- Ba23SnMo8O48 (P1): ML-DFT (r2SCAN) bulk modulus 80 GPa
- monoclinic Mn2FeF7 (C2, #5): ML-r2SCAN+U bulk modulus 83 GPa
- Hf3MnCr6Sn3Se23 (P1): ML-r2SCAN+rVV10 bulk modulus 41.0 GPa
- triclinic FeCoCu3O7 (P-1, #2): ML-r2SCAN+U+rVV10 bulk modulus 156 GPa
- orthorhombic Sr3Ga5 (Cmcm, #63): ML-DFT (r2SCAN) bulk modulus 43.0 GPa
- orthorhombic LiCr6NiP4 (Pmc2_1, #26): ML-DFT (r2SCAN) bulk modulus 97 GPa
- hexagonal Na3CaBr5 (P6_3/m, #176): ML-r2SCAN+rVV10 bulk modulus 21.1 GPa
- orthorhombic Ta3Ti4NbSe16 (Cmce, #64): ML-r2SCAN+U bulk modulus 31.5 GPa